Q: What does ML-DFT (r2SCAN) give for the Al4 Fe1 Mn1(101) surface (P4/mmm)?
A: The adsorption energy of H by r2SCAN is -0.57 eV.

Q: What does ML-RPBE give for the O3 Ti1(211) surface (Fm-3m)?
A: The adsorption energy of CO by RPBE is -0.45 eV.